GaAs3S6 in Imm2
functional: ML-DFT-r2SCAN
predicted band gap: 1.43 eV

La0.5Y0.5Al0.5Ga0.5O3/KSbO3 on K0.5Na0.5Ta0.75Nb0.25O3(001)
functional: an ML model of a dielectric-dependent hybrid with spin–orbit coupling
remark: this method failed a lab check
hole barrier from the first layer into the second: 0.24 eV

triclinic MnH₂₈Pt₂S₂₂N₈O₁₅ in P1̄, triclinic
functional: ML-r2SCAN+rVV10
formation energy: -0.53 eV/atom

Tl (0001) on a Hf-terminated SrHfO₃ (101) substrate
functional: ML-r2SCAN+rVV10
remark: this method failed a lab check
work of separation: 0.66 J/m²

orthorhombic ScCo₂Sn₃ in Cmcm, orthorhombic
functional: ML-DFT-r2SCAN
shear modulus: 52 GPa

orthorhombic BaZnP₂ in Pnma, orthorhombic
functional: ML-DFT-r2SCAN
predicted band gap: 0.00 eV

HgZn3Se4 in Pmn21, Se on Hg's site, in the growth that favours it most
functional: ML-r2SCAN+rVV10 with HSE06 band edges
remark: further charges may be stable
formation energy with Fermi level in mid gap: 1.46 eV

orthorhombic KY₄Si₅ in Cmcm, orthorhombic
functional: ML-DFT-PBEsol
shear modulus: 40.6 GPa

Fm-3m SrO(100) on P63/mmc WSe2(0001)
functional: ML-r2SCAN+rVV10
remark: this method failed a lab check
work of separation: 0.40 J/m²

cubic W₃Cr in Fm3̄m, cubic, (110) slab
functional: ML-RPBE
adsorption energy of N by RPBE: -1.86 eV

triclinic La₂SrIrO₆ in P1̄, triclinic
functional: ML-DFT-r2SCAN
bulk modulus: 130 GPa

orthorhombic Zn₃Pt₂O₂ in Pnma, orthorhombic
functional: ML-r2SCAN+rVV10
formation energy: -0.95 eV/atom